Estimated by a model fitted to DFT

Crystal  Symmetry  System  Theory  Remark  Result
β-Ga2O3  C2/m  defect pair of manganese at an interstitial site and a tin substitutional on gallium (Mn_i–Sn_Ga)  surrogate hybrid DFT (HSE06)  shallow levels aren't counted  (4+/3+) defect level below the bottom of the conduction band 3.17 eV
sapphire (Al2O3)  -  defect pair of a silicon substitutional on aluminum and a sulfur substitutional on oxygen (Si_Al–S_O)  estimated hybrid DFT (HSE06)  shallow levels aren't counted  (5+/3+) defect level below the bottom of the conduction band 7.91 eV